Machine-learning estimates, not calculations

hexagonal MoS₂(0001)/K₃Bi(0001) junction / ML-predicted r2SCAN+rVV10 / ideal work of separation (W_sep): 0.4 J/m2
P63/mmc Zr(0001) on P63/mmc Ti(0001) / ML-predicted r2SCAN+rVV10 / ideal work of separation (W_sep): 3.9 J/m2
P63/mmc Mg(0001) on P41212 Ti5Si4(001) / ML-predicted r2SCAN+rVV10 / ideal work of separation (W_sep): 2 J/m2
ScPd₃(111)/TiSe₂(0001) junction / ML-predicted r2SCAN+rVV10 / ideal work of separation (W_sep): 1.5 J/m2
Bi₂Ru₂O₇(111)/PdTe₂(0001) junction / ML-predicted r2SCAN+rVV10 / ideal work of separation (W_sep): 0.8 J/m2
VTc(110)/Nb₃S₄(101̄0) junction / ML-predicted r2SCAN+rVV10 / ideal work of separation (W_sep): 2.4 J/m2
P63/m Nb3S4(11-20) on Fm-3m ThO2(110) / ML-predicted r2SCAN+rVV10 (remark: this method failed a lab check: work of separation) / ideal work of separation (W_sep): 0.7 J/m2
P6/mmm YSi2(10-11) on Fd-3m YRh2(100) / ML-predicted r2SCAN+rVV10 / ideal work of separation (W_sep): 3.6 J/m2
R-3m Pt2Te3(0001) on Fd-3m ScNi2(100) / ML-predicted r2SCAN+rVV10 / ideal work of separation (W_sep): 2.1 J/m2
MoN(112̄0)/Pa(110) junction / ML-predicted r2SCAN+rVV10 / ideal work of separation (W_sep): 4.8 J/m2
Nb₂C(201)/TbAs(100) junction / ML-predicted r2SCAN+rVV10 / ideal work of separation (W_sep): 2.3 J/m2
CdZnTe₂(001) [zincblende (100)]/CaO₂(001) junction / ML-predicted r2SCAN+rVV10 / ideal work of separation (W_sep): 0.4 J/m2